Machine-learning estimates for real and hypothetical materials (not first-principles results):

Compound  Symmetry  Method  Effective mass of electrons [m_e]
triclinic C₁₀H₂₀N₆NiO₈S₂  No. 2  ML-r²SCAN+rVV10  10.3
monoclinic K₂SbF₅  No. 14  ML-r2SCAN  1.98
GaWN3  P21/m  ML-r2SCAN  0.66
orthorhombic YCuOTe  No. 70  ML-r2SCAN  0.90
Rb3Tl3CaCl8  R-3m  ML-r²SCAN+rVV10  0.70
orthorhombic TlMnBr₃  No. 62  ML-r²SCAN+U+rVV10  0.87
monoclinic KPaGeO₅  No. 15  ML-r2SCAN  36
NdYGaAlO6  P-1  ML-r2SCAN  0.69
monoclinic C₂H₉AgN₂O₂  No. 14  ML-r²SCAN+rVV10  0.99
triclinic Fr₅AuO₂Te  No. 1  ML-r²SCAN+rVV10  0.50
monoclinic Tl₂Cd₃Br₄Cl₄  No. 12  ML-r²SCAN+rVV10  0.62
monoclinic KTlLi₂Cl₄  No. 9  ML-r²SCAN+rVV10  1.07